ML estimates for known or invented materials

ML-r²SCAN+D3 run on a-Se46S45Ga9 (remark: a learned potential made the glass) finished: predicted gap without tail states = 1.5 eV
ML-HSE run on a-Ge40S39Si21 (remark: a learned potential made the glass) finished: predicted gap without tail states = 1.9 eV
ML-HSE run on amorphous Si55Ti29Ta16 oxynitride with 39% N (remark: a learned potential made the glass) finished: predicted gap with tail states = 3.0 eV
ML-r²SCAN run on a-SiO2–Al2O3–TiO2 (61 mol% SiO2, 22 mol% Al2O3, 17.1 mol% TiO2) (remark: a learned potential made the glass) finished: predicted gap with tail states = 3.1 eV
ML-r²SCAN run on a-Al2O3–SiO2–Ta2O5 (48.5 mol% Al2O3, 48.5 mol% SiO2, 3 mol% Ta2O5) (remark: a learned potential made the glass) finished: predicted gap with tail states = 4.3 eV
ML-r²SCAN run on amorphous Si60Sr33Al7 oxynitride with 10% N (remark: a learned potential made the glass) finished: predicted gap with tail states = 3.7 eV
ML-r²SCAN+D3 run on a-S56Ga33Ge11 (remark: a learned potential made the glass) finished: predicted gap without tail states = 2.3 eV
ML-r²SCAN run on a-Si0.47Sr0.31Nb0.22ON0.54 (remark: a learned potential made the glass) finished: predicted gap with tail states = 2.5 eV